| Compound | Space group | System | Functional | Remark | Result |
|---|---|---|---|---|---|
| CrZn₇Ca₁₅SbAs₁₄ | Ibam, No. 72 | - | ML-DFT-r2SCAN | - | κL (avg., isotopically pure, 300 K, r2SCAN-BTE) 2.08 W/mK |
| InAl4N5 | R3m | - | ML-DFT-HSE06 | - | predicted band gap Eg 2.97 eV |
| CrSb₃C₈N₈H₂₀F₂₄ | P1, No. 1 | - | ML-r2SCAN+rVV10 | - | bulk modulus B0 19.6 GPa |
| NiBSi | P3m1, No. 156 | - | ML-r2SCAN+rVV10 | - | E_form -0.16 eV per atom |
| NpCsSiBS₅ (171) | Aea2, No. 41 | from the bulk band edges | ML-DFT-r2SCAN | - | E_vac − E_VBM 4.94 eV |
| monolayer MoSi₂N₄ in contact with Rh(110) | - | - | ML-r2SCAN+rVV10 | - | ideal work of separation (unrelaxed) 0.82 J/m2 |
| monolayer BiOI in contact with PtTe | - | - | ML-r2SCAN+rVV10 with HSE06 band edges | this method failed a lab check | n-SBH -0.03 eV |
| RbNaZn2P2 | P-3m1 | - | ML-r2SCAN+rVV10 | - | shear elastic modulus 32.3 GPa |